Properties predicted by machine learning for materials that may not exist (not simulated directly)

At the ML-HSE06 on a learned potential's paths level, barium vacancy diffusion in barium molybdate (R-3, no. 148) (ion charge: 2, path: the easiest) shows a migration barrier of 1.27 eV.
According to ML-DFT (r2SCAN), Ag2Mg9Sr(213) surface (I41/amd, no. 141) has a WF of 3.49 eV.
According to ML-DFT (r2SCAN), CrSi on Si(001) has an interfacial energy γ of 1.77 J/m2.
At the ML-DFT-PBEsol level, cadmium zirconate(120) surface (Pna21, no. 33) shows a surface energy of 1.30 J/m2.
According to ML-r2SCAN+rVV10, VRe2F6 (P21/c) has a shear modulus G of 18.5 GPa.
At the ML-r2SCAN+U level, the (012) surface plane of sodium cuprate(III) (Pmmm, no. 47) shows an ionization potential (IP) of 5.38 eV.
According to ML-DFT (r2SCAN), AlGe2In4Se(01-15) surface (R-3m, no. 166) has a surface energy of 0.44 J/m2.
According to ML-DFT (r2SCAN), BiCaRb(001) surface (Pmma, no. 51) has an ionization potential (IP) of 2.51 eV.
At the ML-HSE06+SOC level, the junction between MgSe and InAlAs (75% In) on InAs(001) (remark: this method failed a lab check) shows a conduction band offset of the second layer with respect to the first layer of -0.96 eV.
At the ML-DD-r2SCANH with spin-orbit coupling level, HfIn2S3 (C2/m, no. 12) shows an estimated band gap of 0.93 eV.
At the ML-hybrid DFT (HSE06) level, CaNiF6 (R-3) shows an estimated band gap of 4.31 eV.
At the ML-r2SCAN+rVV10 with HSE06 band edges level, a Fm-3m Pd(111) contact to Pnnm PtO2(110) (remark: this method failed a lab check) shows an electron injection barrier of 0.94 eV.